According to ML-DFT (r2SCAN), a monoclinic W6NiN2(10-1) slab (C2/m) has a work function of 4.47 eV.
According to ML-DFT (r2SCAN), a-ZrO2 covered by crystalline W3MnPt4 (remark: a learned potential made the glass) has a unrelaxed work of separation of 2.81 J/m².